At the ML-r2SCAN shifted to the HSE06 gap level, Ca2Mg2As3 [C2/m] shows a refractive index n (λ = 589 nm) of 3.40.
According to ML-r²SCAN, tetragonal Hf2NiIr3Sb4 [P-4m2, no. 115] has a highest plasma frequency ωp in any direction of 3.36 eV.
At the ML-r²SCAN level, Ti2AuAl [Cmmm] shows an absorptive part of the interband relative permittivity at 1 eV of 29.9.
According to ML-r²SCAN, TmAg3Cl6 [R-3] has a mh* (∥ c) of 4.3 m_0.
At the ML-r²SCAN level, orthorhombic InFe18Te4As6 [Imm2, no. 44] shows a solar absorptance of an opaque sample of 46.1 %.
At the ML-r2SCAN+rVV10 shifted to the HSE06 gap level, triclinic Se20H36N4O4As2S4 [P-1, no. 2] shows a long-wavelength birefringence of 0.258.
According to ML-r2SCAN+rVV10 and r2SCAN, triclinic Ba5Hf2S11 [P1, no. 1] has a hole-polaron binding energy Eb of 90 meV.
According to ML-r2SCAN+rVV10, against HSE06's band edges, a Na interstitial defect (Na_i) in rhombohedral CsK2Au3Sb2 [R-3m, no. 166] has a deepest defect energy level (above the VBM or below the CBM, whichever is closer) of 0.206 eV.